Q: What does ML-r²SCAN+rVV10 give for a NaLuS2(10-14)/GaP(100) junction?
A: The interfacial dipole shift is -1.09 eV.